Machine-learning estimates for known or invented materials (not simulated directly)

| Compound | Symmetry | System | Theory | Remark | Result |
|---|---|---|---|---|---|
| TiO2-terminated BaTiO3(001) with an Os(0001) overlayer | - | - | ML-r2SCAN+rVV10 with HSE06 band edges | - | electron barrier 0.19 eV |
| tetragonal mercury neodymium gallium oxide (HgNdGa2O5) | P4/mmm | - | ML-r2SCAN+U | - | shear modulus 52 GPa |
| triclinic TlPTeO5 (010) | P-1 | from the bulk band edges | ML-r2SCAN | - | ionization energy 6.67 eV |
| tetragonal Mg-Ni compound MgNi7 | P4/mmm | - | ML-r2SCAN | - | estimated band gap 0.00 eV |
| hexagonal ruthenium germanide (Ru3Ge) | P63/mmc | (10-10) surface | ML-RPBE | - | adsorption energy of C by RPBE 1.91 eV |
| tetragonal MoSi2(110)/orthorhombic AlGaN2(100) [wurtzite (11-20)] interface | - | - | ML-r2SCAN+rVV10 with HSE06 band edges | this method failed a lab check | electron barrier 1.69 eV |
| a-Sc0.81Si0.19O1.59 | - | - | ML-r2SCAN+rVV10 | a learned potential made the glass | Young's modulus 123 GPa |
| rhombohedral Bi4Se3(0001) on top of cubic Au(100) | - | - | ML-r2SCAN+rVV10 | this method failed a lab check | work of separation 1.05 J/m² |
| Bi(0001) on BaWO4(001) (scheelite structure) | - | - | ML-r2SCAN+rVV10 with HSE06 band edges | - | electron barrier 2.36 eV |
| monoclinic Al7BN8 | Cm | Si substitutional on B, growth conditions most conducive to defect formation | ML-r2SCAN with HSE06 band edges | further charges may be stable | formation energy with Fermi level in mid gap -1.11 eV |
| ML MoSe2/NbS2 | - | - | ML-r2SCAN+rVV10 | - | unrelaxed work of separation 0.36 J/m² |
| orthorhombic Mg-Pt-Zn compound Mg8Pt2Zn | Pma2 | - | ML-r2SCAN | - | shear modulus 26.4 GPa |
| orthorhombic lithium bismuth selenide (LiBiSe3) | Pccn | - | ML-r2SCANh | - | static permittivity 36.7 |
| orthorhombic GeS(001) on top of rhombohedral GeSb2Te4(0001) | - | - | ML-r2SCAN+rVV10 | this method failed a lab check | work of separation 0.28 J/m² |
| trigonal CuScS2(11-20) grown on rhombohedral InF3(10-14) | - | - | ML-r2SCAN+rVV10 with HSE06 band edges | - | valence offset (film less substrate) 5.19 eV |
| rhombohedral silver bismuth sulfide (Ag3BiS3) | R3c | (11-20) surface | ML-r2SCAN | - | ionization energy 5.37 eV |
| natrochalcite-type NaNi2Mo2O10H3 | - | - | ML-r2SCAN+U | - | mean electron mass 6.6 m_e |
| trigonal Ag4SbRu3F24 | P-31c | - | ML-r2SCAN | - | energy of formation -1.87 eV/atom |
| ZrGa contact to 4H-SiC(000-1) | - | - | ML-r2SCAN | - | interface energy 1.81 J/m² |
| tetragonal Ba2Be3Si4As10 (001) | I4/mmm | - | ML-RPBE | - | adsorption energy of H by RPBE 0.09 eV |
| tetragonal Sc2Ni2Cu2AuZn | P-4m2 | copper–zinc anti-site defect pair, charge: 0 | ML-r2SCAN | - | energy to exchange two nearby atoms -0.15 eV |
| tetragonal strontium molybdenum oxide (SrMoO4) | I41/a | Cl substitutional on O | ML-r2SCAN with HSE06 band edges | further charges may be stable | transition level above valence band (+1/0) 3.49 eV |
| Zr9Cd3Co2Sn | Cmcm | - | ML-r2SCAN, quasi-harmonic to first order | - | mean linear thermal expansion at 300 K by r2SCAN 9.5 10⁻⁶/K |
| orthorhombic Sr-La-Zn compound SrLaZn (011) | Pnma | - | ML-r2SCAN+rVV10 | - | surface energy 0.75 J/m2 |